Estimates for ideal, clean interfaces

Compound & Method & Remark & Work of separation [J/m²] \\
\hline
C15 ScNi2(111)/tetragonal molybdenum dioxide (100) & surrogate r2SCAN+rVV10 & - & 3.09 \\
rhombohedral nickel chloride (0001)/tetragonal CsAgO(101) & surrogate r2SCAN+rVV10 & - & 0.19 \\
chromium(110)/valentinite-structured antimony trioxide (100) interface & surrogate r2SCAN+rVV10 & this method failed a lab check: a work of adhesion's change between two substrates & 0.88 \\
P63/mmc Zn(0001) on P-3m1 Rb2PtC2(10-10) & surrogate r2SCAN+rVV10 & this method failed a lab check: work of separation & 0.38 \\
bcc vanadium(100)/AlB2-type yttrium disilicide (10-11) & surrogate r2SCAN+rVV10 & - & 3.4 \\
monoclinic Pd5B2(100)/perovskite yttrium scandate (110) & surrogate r2SCAN+rVV10 & this method failed a lab check: work of separation & 1.49 \\
tetragonal praseodymium oxychloride (001)/monoclinic arsenic telluride (100) & surrogate r2SCAN+rVV10 & - & 0.2 \\
cubic BaMoO3(111)/hexagonal niobium nitride (10-10) & surrogate r2SCAN+rVV10 & - & 2.97 \\
tetragonal Hf3Si2(100)/cubic potassium bromide (100) & surrogate r2SCAN+rVV10 & this method failed a lab check: work of separation & 0.62 \\
tetragonal lanthanum oxytelluride (103)/rhombohedral RbLuSe2(10-14) & surrogate r2SCAN+rVV10 & - & 1.04 \\
Fd-3m MgCu2(111) on Cmcm TiSi2(010) & surrogate r2SCAN+rVV10 & - & 3.2 \\
hexagonal Hf5Al3N(10-10)/cubic V3Ge(110) & surrogate r2SCAN+rVV10 & - & 4.26 \\
hexagonal thallium indium disulfide (10-12)/perovskite potassium magnesium hydride (110) & surrogate r2SCAN+rVV10 & - & 0.8 \\
D022 NbGa3(112)/aragonite-type lanthanum borate (100) & surrogate r2SCAN+rVV10 & this method failed a lab check: work of separation & 1.04 \\
P42/mnm RuO2(100) on Fm-3m Ir(110) & surrogate r2SCAN+rVV10 & - & 2.9 \\
cobalt(0001)/Mn5Si3-structured pentatitanium trisilicide (10−10) interface & surrogate r2SCAN+rVV10 & this method has passed no lab check, and failed one on pairs that react & 4.4 \\